Approximate values from a learned model.

We ran ML-HSE06 with spin–orbit coupling on an AlxGa1−xAs (x = 0.25)/GaAs1−xSbx (x = 0.1875) heterostructure on a (001) Si substrate (remark: this method failed a lab check) and found that its hole barrier from the first layer into the second is -0.45 eV.
When In0.3125Al0.6875As0.3125P0.6875/GaAs0.6875Sb0.3125 on GaAs(001) is calculated with ML-HSE06 with spin–orbit coupling (remark: this method failed a lab check), the hole barrier from the first layer into the second is -1.14 eV.
We ran ML-HSE06 with spin–orbit coupling on an AlP1−xSbx (x = 0.125)/Al0.375Ga0.625As0.5625P0.4375 heterostructure on a (001) Si substrate (remark: this method failed a lab check) and found that its hole barrier from the first layer into the second is -0.18 eV.
We ran ML-HSE06 with spin–orbit coupling on a Si1−xGex (x = 0.09375)/Si1−xGex (x = 0.53125) heterostructure on a (110) Ge substrate (remark: this method failed a lab check) and found that its hole barrier from the first layer into the second is -0.22 eV.
When GaAs0.9375P0.0625/Al0.9375Ga0.0625As on In0.875Ga0.125P(001) is calculated with ML-HSE06 with spin–orbit coupling (remark: this method failed a lab check), the hole barrier from the first layer into the second is 0.54 eV.
We ran ML-HSE06 with spin–orbit coupling on an In0.1875Ga0.8125As0.625Sb0.375/Al0.875Ga0.125As0.3125Sb0.6875 heterostructure on a (001) InP substrate (remark: this method failed a lab check) and found that its hole barrier from the first layer into the second is 0.15 eV.
When an In0.3125Al0.5Ga0.1875As/GaAs heterostructure on a (001) GaAs substrate is calculated with ML-HSE06 with spin–orbit coupling (remark: this method failed a lab check), the hole barrier from the first layer into the second is -0.16 eV.
When an InxGa1−xAs (x = 0.125)/Zn0.0625Cd0.3125Mg0.625Se heterostructure on a (001) InP substrate is calculated with ML-HSE06 with spin–orbit coupling (remark: this method failed a lab check), the hole barrier from the first layer into the second is 1.46 eV.
When an AlAs1−xPx (x = 0.0625)/InAs heterostructure on a (001) Si0.25Ge0.75 substrate is calculated with ML-HSE06 with spin–orbit coupling (remark: this method failed a lab check), the hole barrier from the first layer into the second is -0.92 eV.
We ran ML-HSE06 with spin–orbit coupling on a GaAs1−xSbx (x = 0.8125)/GaAs1−xSbx (x = 0.875) heterostructure on a (001) InP substrate (remark: this method failed a lab check) and found that its hole barrier from the first layer into the second is -0.06 eV.
We ran ML-HSE06 with spin–orbit coupling on an AlxGa1−xN (x = 0.375)/Mg0.25Cd0.25Zn0.5O heterostructure on a (10−10) GaN substrate (remark: this method failed a lab check) and found that its hole barrier from the first layer into the second is -0.11 eV.
We ran ML-HSE06 with spin–orbit coupling on an In0.375Al0.5Ga0.125P/CdxMg1−xS (x = 0.125) heterostructure on a (001) In0.25Ga0.75As substrate (remark: this method failed a lab check) and found that its hole barrier from the first layer into the second is 1.70 eV.
We ran ML-HSE06 with spin–orbit coupling on an In0.1875Ga0.8125As0.3125Sb0.6875/AlAs heterostructure on a (110) AlAs substrate (remark: this method failed a lab check) and found that its hole barrier from the first layer into the second is 1.57 eV.
When an In0.5625Al0.1875Ga0.25As/In0.3125Al0.6875As0.8125Sb0.1875 heterostructure on a (001) AlAs0.375Sb0.625 substrate is calculated with ML-HSE06 with spin–orbit coupling (remark: this method failed a lab check), the hole barrier from the first layer into the second is 0.01 eV.
We ran ML-HSE06 with spin–orbit coupling on an In0.25Ga0.75As0.1875Sb0.8125/AlAs1−xSbx (x = 0.5) heterostructure on a (001) GaSb substrate (remark: this method failed a lab check) and found that its hole barrier from the first layer into the second is 0.55 eV.
When a Si1−xGex (x = 0.125)/Si1−xGex (x = 0.25) heterostructure on a (110) Si substrate is calculated with ML-HSE06 with spin–orbit coupling (remark: this method failed a lab check), the hole barrier from the first layer into the second is -0.14 eV.